Neural-network predictions for real and hypothetical materials:

When the In₀.₃₇₅Ga₀.₆₂₅P₀.₁₂₅Sb₀.₈₇₅/AlAs interface, strained to InP (001) is calculated with ML-HSE06+SOC (remark: this method failed a lab check), the conduction band lineup (AlAs measured from In₀.₃₇₅Ga₀.₆₂₅P₀.₁₂₅Sb₀.₈₇₅) is -0.1 eV.